These calculated values have been blurred a little, so none is exact

{"compound": "GaN", "system": "complex of Ga-site Fe and Ga-site Sc (FeGa–ScGa)", "method": "approximate HSE06 hybrid DFT", "binding energy (positive if they attract) (between neutral defects) [eV]": -0.38}
{"compound": "HfO2", "space_group": "Pca21", "system": "N on O's site next to Y on Hf's site", "method": "approximate HSE06 hybrid DFT", "binding energy (positive if they attract) (N_O(+2) + Y_Hf(-1) → N_O–Y_Hf(+1)) [eV]": 0.14}